Estimated by a model fitted to DFT

With ML-predicted r2SCAN+rVV10, we obtain for a film of orthorhombic ZnSb(100) on cubic Si(110) a work of separation of 1.5 J/m^2.